# Neural-network predictions (not calculations)

[ML-HSE] dicalcium silicate (Pnma, no. 62), B_{Si} (remark: further charges may be stable): (1-/0) acceptor level above the valence band = 1.61 eV
[ML-r²SCAN+rVV10 with HSE06 band edges] SbI3 (R-3), N on Sb's site (remark: further charges may be stable): (1-/0) acceptor level above the valence band = 1.21 eV
[ML-HSE] Cu2MoS4 (P-42m), Ta on Mo's site (remark: further charges may be stable): (1-/0) acceptor level above the valence band = 0.47 eV
[ML-r²SCAN with HSE06 band edges] Zn2Si2As3P (C2, no. 5), Co_{Zn} (remark: further charges may be stable): (1-/0) acceptor level above the valence band = 1.19 eV